Learned estimates of DFT results

- BiSrO3 (P21/c, no. 14): ML-r²SCAN optical dielectric constant 7.09
- K2ZnSnTe4 (I-4): ML-r2SCANh optical dielectric constant 6.02
- Sr6CaTi(LaO3)6 (R-3): ML-HSE optical dielectric constant 3.71
- ZnKAs (P63/mmc, no. 194): ML-r²SCAN electronic dielectric permittivity ε_el (r2SCAN meta-GGA) 8.2